Estimates, from a fitted model

compound | ML-estimated electronic dielectric constant
Cd2C = 11.3
Ta2NiO5 = 5.5
Hg3GeI2O9 = 4.25
GaO (gallium monoxide) = 3.95
tantalum cobalt sulfide TaCoS4 = 16.3
strontium niobium lead oxide SrNb2Pb3O9 = 5.5
hexagonal cesium zinc nitride CsZnN (P63/mmc, #194) = 5.7
cesium magnesium arsenide CsMgAs = 6.5
vanadium tungsten oxide V0.96W0.04O2 = 8.0
sodium praseodymium tin arsenide Na9Pr3Sn6As10 = 10.5
ZnBi0.04Sb1.96O4 = 4.41
NaInS0.36Se1.64 = 6.1
hexagonal SbF5 (antimony pentafluoride) (P63/mmc, #194) = 2.03
barium copper hafnium oxide BaCu3Hf4O12 = 4.80
praseodymium dysprosium copper oxide Pr1.3Dy0.7CuO4 = 5.9
KSe = 3.43
Al0.5In0.5N = 5.1
RbNa2MnCl5 = 2.57
yttrium vanadium bismuth oxide Y0.82VBi0.18O4 = 4.23
potassium rubidium chloride K0.1Rb0.9Cl = 2.20
Sr2Ru0.3Fe0.7O4 = 5.5
aluminum magnesium silver selenide AlMg2AgSe4 = 4.82
terbium indium iron oxide TbIn0.9Fe0.1O3 = 4.00
KAl6FeMo2O17 = 3.05